Neural-network predictions for materials that may not exist (not simulated directly)

K$_3$Ag$_2$P$_2$O$_{12}$ [P1] was studied in ML-r²SCAN, where its E$_{form}$ equals -1.61 eV per atom.